Q: What does ML-r²SCAN give for SnBrCl [#62]?
A: The crystallographic density Dx is 4.4 g cm⁻³.

Task: estimate the ML-r²SCAN result for Ta2Ni4Zn3 [P-3m1].
Answer: energy of the lowest non-ferromagnetic order relative to the ferromagnetic state 1 meV per magnetic atom

Task: estimate the ML-r²SCAN result for Ga7O10 [#155].
Answer: largest effective transverse piezoelectric coefficient of a clamped film 0.22 C/m²

Q: What does ML-r²SCAN give for Zr6Ti9Cu5 [#166]?
A: The R at λ = 633 nm is 61 %.